Predictions of a model fitted to DFT (not simulated directly).

[ML-hybrid DFT (HSE06)] Al2La2SrO7 in I4/mmm, nitrogen substituting for oxygen (remark: further charges may be stable): charge-state transition level (0/1+) referenced to the VBM = 1.10 eV
[ML-hybrid DFT (HSE06)] wurtz-stannite CdAg2GeS4, antimony substituting for germanium (remark: further charges may be stable): charge-state transition level (0/1+) referenced to the VBM = 1.21 eV